# Predictions of a model fitted to DFT for materials that may not exist (not first-principles results)

When the (100) surface of Lu3GaS6 (Cmc21) is calculated with ML-DFT (r2SCAN), the surface energy per unit area is 0.76 J m⁻².

When monoclinic Ag2 Ca1 O4 Zr1 (No. 10) is calculated with ML-r2SCAN+U and HSE06, the ε(0) is 12.5.

When the Zr3AlN (021)/CaSe (100) interface is calculated with ML-r2SCAN+rVV10 (remark: this method failed a lab check), the work of separation W_sep is 1.09 J m⁻².

When hexagonal Bi8 Mn9 (No. 187) is calculated with ML-DFT (r2SCAN), the plasma frequency is 3.65 eV.

When 2L-ScOCl is calculated with ML-r2SCAN+rVV10 (remark: this method failed a lab check), the ideal work of separation is 0.209 J m⁻².

When trigonal Al6 Co6 Sn1 (No. 144) is calculated with ML-DFT (r2SCAN), the plasma frequency is 2.09 eV.

When amorphous SiO2/HfO2 with an oxide layer of 75% Ca and 25% Eu is calculated with ML-DFT (r2SCAN) (remark: a learned potential made the glass; this method failed a lab check; the HfO2 is largely crystalline), the threshold-voltage change (ΔV_TH) is -0.768 V.

We ran ML-DFT (r2SCAN) on tetragonal Be4 Ga1 Sn5 (No. 139) and found that its G is 20.0 GPa.

When a neutral Sr monovacancy (VSr) in orthorhombic Cu3 N5 Sc4 Sr8 (No. 71) (Sr-rich) is calculated with ML-DFT (r2SCAN), the E_form is 1.30 eV.

When an As-for-Te substitution (AsTe) in orthorhombic Be1 Te2 Zn1 (No. 31) is calculated with ML-hybrid DFT (HSE06) (remark: further charges may be stable), the acceptor level (0/-) above E_v is 0.12 eV.

We ran ML-DFT (r2SCAN) on monoclinic Cu1 Nb1 Se4 Ti1 (No. 8) and found that its formation energy is -0.95 eV/atom.

When a Hf-for-Fe substitution (HfFe) in orthorhombic Ca2 Fe2 O5 (No. 46) is calculated with an ML model of the study of a defect (r2SCAN+rVV10, against HSE06's band edges) (remark: further charges may be stable), the ΔE_f of the defect at midgap under optimal growth conditions for its formation is 0.54 eV.

When orthorhombic Ga3 Th2 (No. 44) is calculated with ML-DFT (r2SCAN), the incompressibility is 87 GPa.

We ran ML-hybrid DFT (HSE06) on triclinic C23 F16 S1 (No. 2) and found that its predicted electronic band gap is 2.86 eV.

When the (001) surface of YNi2Zn10 (Cmcm) is calculated with ML-DFT (r2SCAN), the WF is 4.11 eV.

We ran ML-DFT (r2SCAN) on a CoIn3/AlAs (001) Schottky contact and found that its γ_int is 0.69 J m⁻².